Surrogate-model predictions

surrogate r2SCAN+rVV10 run on Pm-3n V3Si(100) on P6/mmm BaAg5(11-21) finished: ideal work of separation = 2.22 J/m²
surrogate r2SCAN+rVV10 run on LiPd(101̄0) (P6̄m2)/Ta₂B(101) (I4/mcm) interface finished: ideal work of separation = 3.97 J/m²
surrogate r2SCAN+rVV10 run on P63/mmc AlTi4N3(0001) on Pm-3m TiIr3(110) finished: ideal work of separation = 5.89 J/m²
surrogate r2SCAN+rVV10 run on Nb₃Sn(100) (Pm3̄n)/Ag₂BaSnSe₄(001) (I222) interface (remark: this method failed a lab check: work of separation) finished: ideal work of separation = 2.29 J/m²
surrogate r2SCAN+rVV10 run on Fd-3m YIr2(111) on Fm-3m Co(100) finished: ideal work of separation = 3.46 J/m²
surrogate r2SCAN+rVV10 run on Fm-3m ScSe(100) on Pnma GeS(001) (remark: this method failed a lab check: work of separation) finished: ideal work of separation = 0.51 J/m²
surrogate r2SCAN+rVV10 run on TiAl₃(101) (I4/mmm)/Mo₃Ge(110) (Pm3̄n) interface finished: ideal work of separation = 4.66 J/m²
surrogate r2SCAN+rVV10 run on P4/mbm YB4(100) on I4/mmm MoSi2(101) finished: ideal work of separation = 2.42 J/m²
surrogate r2SCAN+rVV10 run on Fm-3m CrN(100) on Fm-3m KH(110) finished: ideal work of separation = 0.75 J/m²
surrogate r2SCAN+rVV10 run on Ir(110) (Fm3̄m)/Pt(111) (Fm3̄m) interface finished: ideal work of separation = 4.65 J/m²
surrogate r2SCAN+rVV10 run on LaRh₂(100) (Fd3̄m)/Cu₂CdSiTe₄(001) (I4̄2m) interface (remark: this method failed a lab check: work of separation) finished: ideal work of separation = 1.72 J/m²
surrogate r2SCAN+rVV10 run on Na(111) (Im3̄m)/WN(101̄0) (P6̄m2) interface finished: ideal work of separation = 1.2 J/m²
surrogate r2SCAN+rVV10 run on P-3m1 Er2O2Se(0001) on Fm-3m BaO(100) finished: ideal work of separation = 0.62 J/m²
surrogate r2SCAN+rVV10 run on Re(0001) (P6₃/mmc)/Mo₃Ge(111) (Pm3̄n) interface finished: ideal work of separation = 4.78 J/m²
surrogate r2SCAN+rVV10 run on TiIr₃(111) (Pm3̄m)/Re(0001) (P6₃/mmc) interface finished: ideal work of separation = 6.4 J/m²
surrogate r2SCAN+rVV10 run on F-43m InSb(111)A on P63/m PrBr3(10-10) finished: ideal work of separation = 0.29 J/m²